These calculated values have been blurred a little, so none is exact

[approximate HSE06] rutile germania, V_Ge-mediated La_Ge diffusion, net charge -5: ΔEm ([0 0 1] direction) = 2.58 eV
[approximate HSE06] 4H-SiC (P63mc), Cl on C's site next to N on C's site: trap level Et − Ev (1+/2+) = 2.6 eV